Estimates, from a fitted model

# ML-estimated bulk modulus [GPa]; ML-estimated modulus of elasticity [GPa]; ML-estimated room-temperature thermal conductivity [W/(m K)]
Ti2SiO5: 160 190 4.1
DySiPt3: 170 187 10
SrSb: 38 51 1.8
Na4Cr2Se5: 33 45.3 1.3
Zn0.87Be0.13Te: 53 65 5.0
CeWN2: 220 273 8
In3GeB3O11: 160 166 4.1
Nb2NiP6O21: 40 93 3.0
Na3GaSe3: 24 27.4 1.2
F2: 4.0 8.9 2.3
HfGe12: 80 119 14
Zr0.9V0.1B2: 240 501 66
MoSe3: 36 53 5.0
Y(OsSb3)4: 110 144 2.4
I-42d CuPrTe2: 55 70 1.2
Fm-3m Mg0.88Fe0.12O: 160 266 7.8